At the ML model of a dielectric-dependent hybrid + SOC level, the junction between Sr$_{0.5}$Pb$_{0.5}$HfO$_{3}$ and LaScO$_{3}$, pseudomorphic on NdScO$_{3}$(001) (remark: this method failed a lab check) shows an E$_{c}$(LaScO$_{3}$) - E$_{c}$(Sr$_{0.5}$Pb$_{0.5}$HfO$_{3}$) of 1.31 eV. According to an ML model of a dielectric-dependent hybrid + SOC, the junction between SrSnO$_{3}$ and SrHfO$_{3}$, pseudomorphic on SrZr$_{0.75}$Hf$_{0.25}$O$_{3}$(001) (remark: this method failed a lab check) has an E$_{c}$(SrHfO$_{3}$) - E$_{c}$(SrSnO$_{3}$) of 2.45 eV.